Estimates for ideal, clean interfaces

1. Mo2B(211) on a ThRh3(100) substrate: ML-r2SCAN+rVV10 work of separation per unit area 5.12 J m⁻²
2. Ba(110) on La-ended La2SiO5(010) (X1 oxyorthosilicate structure): ML-r2SCAN+rVV10 (remark: this method failed a lab check: a work of adhesion's change between two substrates) interface separation energy 0.78 J m⁻²
3. Ni3P(101) on a Hf(0001) substrate: ML-r2SCAN+rVV10 work of separation per unit area 4.7 J m⁻²
4. P4/mmm FeNi(100) on I41/amd YPO4(100): ML-r2SCAN+rVV10 (remark: this method failed a lab check: work of separation) work of separation per unit area 0.93 J m⁻²
5. Pm-3m KZnF3(110) on Pnma LaRhO3(001): ML-r2SCAN+rVV10 work of separation per unit area 2.06 J m⁻²
6. tetragonal YSi2(103) on a K2HgO2(001) substrate: ML-r2SCAN+rVV10 (remark: this method failed a lab check: work of separation) work of separation per unit area 0.33 J m⁻²
7. Pnma Ni2Si(100) on P4/nmm Ba2OTe(001): ML-r2SCAN+rVV10 (remark: this method failed a lab check: work of separation) work of separation per unit area 1.26 J m⁻²
8. BaMoO3(100) on a TiB(210) substrate: ML-r2SCAN+rVV10 work of separation per unit area 3.31 J m⁻²
9. AlB2-type YSi2(10-10) on a TlErS2(0001) substrate: ML-r2SCAN+rVV10 (remark: this method failed a lab check: work of separation) work of separation per unit area 0.3 J m⁻²
10. AuSn4(110) on a V3B2(100) substrate: ML-r2SCAN+rVV10 work of separation per unit area 3.02 J m⁻²
11. TiTc(111) on a ZrN(100) substrate: ML-r2SCAN+rVV10 work of separation per unit area 3.48 J m⁻²
12. GeAsSe(001) on a ZnO2H2(101) substrate: ML-r2SCAN+rVV10 work of separation per unit area 0.26 J m⁻²
13. Mo(111) on a LaRu2(100) substrate: ML-r2SCAN+rVV10 work of separation per unit area 4.33 J m⁻²
14. Ag(111) on a Ta3B2(110) substrate: ML-r2SCAN+rVV10 work of separation per unit area 2.94 J m⁻²
15. AlTaO4(010) on a KErTe2(10-14) substrate: ML-r2SCAN+rVV10 work of separation per unit area 0.95 J m⁻²
16. RuAl(110) on an AlF3(01-12) substrate: ML-r2SCAN+rVV10 (remark: this method failed a lab check: work of separation) work of separation per unit area 0.44 J m⁻²